Estimates, from a fitted model

compound | ML-estimated elastic stiffness constant C44 [GPa]
YMg0.15Mn0.85O3: 93
Sn₀.₉Sr₀.₁Br₂.₈₇: 7.9
In₀.₈₅Ga₀.₁₅P: 42.8
Cu₅P₃O₁₂F: 44.3
Nb₆Tl₄Br₁₈Cl₃: 9.2
Zr₀.₉₃Se₁.₆S₀.₄: 12.5
KLiSeO₄ (P6₃): 16.9
MgCl₁.₄Br₀.₆: 6.8
H₂Ni: 78
Tl0.98Sn0.02: 8.4
Gd₀.₂₅Y₀.₇₅: 23.6